amorphous 58.3HfO₂-19Al₂O₃-22.6TiO₂ (mol%) / ML-r2SCAN+rVV10 (remark: a learned potential made the glass) / formation energy: -3.51 eV/atom